These calculated values have been blurred a little, so none is exact.

With approximate r²SCAN, the lowest energy found relative to the nearest pair (charge -2, 3.98 Å apart) for a N_S-Ta_Mo pair in 2H-MoS2 (P6_3/mmc, hexagonal) is -0.11 eV.
The entry for Cd in place of Ga or In at the interface of In0.25Ga0.75As on GaAs(001) (1.56×10¹⁴ per cm²) records the approximate HSE partition energy (inside In0.25Ga0.75As less inside GaAs) as about -0.3 eV.
With exchange and correlation described by approximate r²SCAN+rVV10 with HSE06 band edges, the conduction offset (film less substrate) for a ZnSe(100)/YN(100) stack is 0.84 eV.
Within the approximate PBE0 approximation, the transition level above valence band (+1/0) for a Mg_Si-Cu_i pair in quartz (SiO2) (P3_221, trigonal) (remark: Mg_Si–Cu_i(+1) can rearrange into a lower defect; Mg_Si–Cu_i(0) can rearrange into a lower defect; Mg_Si–Cu_i can rearrange into a lower defect) takes the value about 1.1 eV.
For monolayer HfSe2 in contact with Ir(111) (remark: the sheet didn't stay whole), the approximate r²SCAN+rVV10 unrelaxed work of separation is 2.05 J/m².
The electron barrier from the first layer into the second for Hg0.125Zn0.875Se0.5625Te0.4375/ZnSe1−xTex (x = 0.5), coherently strained to (001)-oriented InP, according to approximate HSE06+SOC, is about 0.26 eV.
The migration barrier (along [0 0 1]) for diffusion of interstitial Ag in β-Si3N4 (P6_3/m, hexagonal, neutral charge state, unpaired electrons: 1), according to approximate HSE, is about 0.21 eV.
Within the approximate r²SCAN approximation, the binding energy (positive if they attract) (In_Ga(0) + Zn_Ga(-1) → In_Ga–Zn_Ga(-1)) for In on Ga's site next to Zn on Ga's site in wurtzite GaN (P63mc) takes the value 0.2 eV.
Within approximate HSE, the top of the highest hop in which the guest moves for migration of the N_C–V_C pair in 4H-SiC (P6_3mc, hexagonal, 2+ charge state, unpaired electrons: 1) comes to 3.98 eV.
Using approximate r²SCAN (VASP, relaxed), we find that the shift of the electron barrier for a-Pt0.50Si0.50/Si contact sample 3 with B at interstitial site 1 of the amorphous film (2-fold coordinated by platinum) is 0.0 eV.
In the approximate r²SCAN+rVV10 with HSE06 band edges description of an YOF(0001)/Bi2Te3(0001) stack, the valence offset (film less substrate) is about -2.4 eV.
